Estimates, from a fitted model

compound | ML-estimated hardness [GPa]
HfAu: 3.12
Ba2CeOsO6: 8.6
ZrV2As4Pd2Ni2: 5.7
Pd0.91Ta0.09: 2.62
Co1.92Mo0.08FeGe: 6.1
Zr0.8Y0.2O1.926: 13.6
DyTiSb: 4.17
Mn0.94Ti0.06Sn2: 2.50
Sn2Nb2O (Cmc2_1, #36): 5.7
Y(MnSn)2: 2.87
Ca0.03Sr0.97Zn3Ti4O12: 9.4
NdCd2: 1.71
YCo2.57Cu1.43S: 5.7
Mo5GaSn2: 7.3
Ti2Al0.9Sn0.1C: 5.2
Bi3H4Pb: 0.83
YPtGe: 5.6
P63/mcm Zr5Al2.77Si0.23: 7.6
Tm3Ga5O12: 13.9
La2FeNi5B2: 6.8
LaSiIr3: 7.4
W3Tb4 (Immm, #71): 3.24
Li2Zn11: 2.22
Nb2C (P-3m1, #164): 8.7